Predictions of a model fitted to DFT for materials that may not exist (not first-principles results).

Q: What does ML-r²SCAN+rVV10 give for CoGaS$_{3}$ (space group R3m, rhombohedral)?
A: The elastic stiffness constant C$_{33}$ is 75 GPa.

Task: estimate the ML-r²SCAN+U result for Fe2MoO6 (space group Pnnm).
Answer: elastic stiffness constant C$_{33}$ 255 GPa

Q: What does ML-r²SCAN give for Pd4Ni (space group R-3m)?
A: The elastic stiffness constant C$_{33}$ is 301 GPa.

Task: estimate the ML-r²SCAN+U result for ZnCo$_{3}$Cl$_{8}$ (space group C222, orthorhombic).
Answer: elastic stiffness constant C$_{33}$ 35 GPa

Q: What does ML-r²SCAN give for Ba$_{2}$Sb$_{5}$O$_{9}$ (space group P2$_{1}$/m, monoclinic)?
A: The elastic stiffness constant C$_{33}$ is 71 GPa.

Task: estimate the ML-r²SCAN result for Nd3BeAlS7 (space group P63).
Answer: elastic stiffness constant C$_{33}$ 93 GPa

Task: estimate the ML-r²SCAN result for Y$_{3}$Mg$_{3}$NiAl$_{2}$ (space group P-62m, hexagonal).
Answer: elastic stiffness constant C$_{33}$ 84 GPa

Task: estimate the ML-r²SCAN result for SrEr$_{5}$Zn$_{2}$ (space group Immm, orthorhombic).
Answer: elastic stiffness constant C$_{33}$ 76 GPa

Task: estimate the ML-r²SCAN result for VAuF$_{4}$ (space group C2/c, monoclinic).
Answer: elastic stiffness constant C$_{33}$ 98 GPa

Q: What does ML-r²SCAN give for Mo3Te4 (space group R-3)?
A: The elastic stiffness constant C$_{33}$ is 84 GPa.

Task: estimate the ML-r²SCAN result for Zr$_{12}$Sn$_{3}$Te$_{21}$Pd$_{4}$ (space group Cmcm, orthorhombic).
Answer: elastic stiffness constant C$_{33}$ 98 GPa

Q: What does ML-r²SCAN give for Ba$_{6}$Al$_{2}$Zn$_{9}$NiSn$_{12}$ (space group P4/mmm, tetragonal)?
A: The elastic stiffness constant C$_{33}$ is 88 GPa.

Task: estimate the ML-r²SCAN result for Pd$_{12}$AgAl$_{3}$ (space group P4/mmm, tetragonal).
Answer: elastic stiffness constant C$_{33}$ 204 GPa

Q: What does ML-r²SCAN give for SrMgO$_{2}$ (space group Pnma, orthorhombic)?
A: The elastic stiffness constant C$_{33}$ is 168 GPa.

Task: estimate the ML-r²SCAN result for Ac4Ag2N (space group C2/m).
Answer: elastic stiffness constant C$_{33}$ 68 GPa

Task: estimate the ML-r²SCAN result for ScCa$_{2}$Pd$_{2}$ (space group C2/m, monoclinic).
Answer: elastic stiffness constant C$_{33}$ 74 GPa